# Output of a DFT surrogate for possibly hypothetical materials (not simulated directly)

Formula; Space group; Method; Phonon-limited resistivity at 300 K [μΩ cm]
rhombohedral Sb2Pd2Ag15; R-3m; ML-DFT (r2SCAN); 11
tetragonal Li2NdAgTe; P4/nmm; ML-DFT (r2SCAN); 44
orthorhombic PuSi2O; Cmmm; ML-DFT (PBEsol); 78
Pd3S8; P-1; ML-DFT (r2SCAN); 48
rhombohedral Ca3In6CuNi3Au15; R3; ML-DFT (r2SCAN); 31
orthorhombic La2MnC4; Ibam; ML-DFT (PBEsol); 100
hexagonal IrCoP2; P6_3/mmc; ML-DFT (r2SCAN); 28
triclinic LaAl4Ni3Ag; P-1; ML-DFT (r2SCAN); 19
monoclinic Pt6Sn5; C2/c; ML-PBEsol with spin–orbit coupling; 33
trigonal WFe6Ga2; P-31m; ML-DFT (r2SCAN); 45
tetragonal K8Nd20Sc3Cl6O; I4/mmm; ML-DFT (PBEsol); 99
rhombohedral Y3Mg7Ti10Mo6; R3m; ML-DFT (PBEsol); 109